Machine-learning estimates, not calculations

{"formula": "fcc Co(100) on top of Nb(100)", "xc": "ML-predicted r2SCAN+rVV10", "work of separation W_sep [J/m²]": 4.2}
{"formula": "Zn(0001) on Ti-ended TiB2(0001) (aluminium diboride structure)", "xc": "ML-predicted r2SCAN+rVV10", "remark": "this method has passed no lab check, and failed one on pairs that react", "work of separation W_sep [J/m²]": 3.5}